Properties predicted by machine learning for possibly hypothetical materials (not simulated directly)

[ML-HSE06] monoclinic Sr2Pt(PO4)2 (C2/m), (310) surface, from the bulk band edges: electron affinity χ = 3.16 eV
[ML-r2SCAN+rVV10] orthorhombic NbIrSe4 (Pmn21): C66 = 47.4 GPa
[ML-r2SCAN] orthorhombic Co5Ir3 (Cmmm): ρλ along the worst axis = 9.3 ×10⁻¹⁶ Ω m²
[ML-r2SCAN+U] monoclinic Ni5Pb2C3O15 (P21/c), at 300 K: lattice thermal conductivity of a polycrystal with 100 nm grains = 1.67 W/mK
[ML-r2SCAN] rhombohedral LaMgCuAu (R3m): interband ε_2 at 2 eV = 12.3
[ML-r2SCAN+rVV10 and r2SCAN] YRhSe2F2 (P3m1): maximum longitudinal piezoelectric modulus e = 0.47 C/m2
[ML-r2SCAN+U] hexagonal Li3Fe9Bi2O18 (P63/mmc), at 300 K: median mean free path of heat-carrying phonons = 55 nm
[ML-r2SCAN+rVV10] orthorhombic PuAg3 (Cmcm): C66 = 22.1 GPa
[ML-r2SCAN+rVV10] I4/mmm NbGa3(101) on Fm-3m Cu(100), fit 3: junction contact potential = -0.08 eV
[ML-r2SCAN+rVV10] monoclinic Fr8OsRu3Cl24 (P21/m): density-of-states mass m_d* for holes = 7.7 mₑ
[ML-HSE06] monoclinic Ba3Al6Sn2S16 (C2): estimated E_g (direct) = 3.36 eV
[ML-r2SCAN] orthorhombic YbClGa (Pnma): C12 = 27 GPa
[ML-r2SCAN] orthorhombic Ca7Fe2S2 (Imm2): energy of the lowest-lying plasmon = 9.8 eV
[ML-r2SCAN] cubic Pt2NiP (Fm-3m): longitudinal wave velocity = 4.27 km s⁻¹
[ML-r2SCAN+rVV10 shifted to the HSE06 gap] RuO2N2 (R-3m): direct optical absorption onset E_onset at 10 μm⁻¹ = 2.87 eV
[ML-r2SCAN] orthorhombic Ag2Cu4Al (Cmmm): abs. cross section per particle volume (small sphere in water, 400–700 nm) = 24.2 μm²/μm³